Machine-learning estimates, not calculations

formula & symmetry & system & functional & remark & transition level above valence band (+1/0) [eV] \\
\hline
tetragonal hafnium orthosilicate (HfSiO₄) & I4₁/amd & La incorporated on the Hf sublattice neighboring Sn incorporated on the Si sublattice (La(Hf)–Sn(Si)) & surrogate HSE06 & shallow levels aren't counted & 0.25 \\